Crystal & Space group & Theory & Remark & Result \\
\hline
Cs$_{2}$LiRhCl$_{6}$ & P$\bar{3}$m1 & ML-HSE & - & estimated SOC-corrected band gap 3.46 eV \\
RhSn2 on Ge(110) & - & ML-r²SCAN with HSE06 band edges & this method failed a lab check & p-type barrier height -0.01 eV \\
I-43d Bi4Ge3O12(100) on Cmce BaSiN2(010) & - & ML-r²SCAN+rVV10 & - & interface dipole Δ 2.94 eV \\
Ba$_{2}$Zn$_{3}$Bi$_{6}$Sb$_{3}$O$_{16}$ & P6$_{3}$/mmc & ML-r²SCAN & - & total DOS at the Fermi energy calculated with SOC 0.079 per eV per atom \\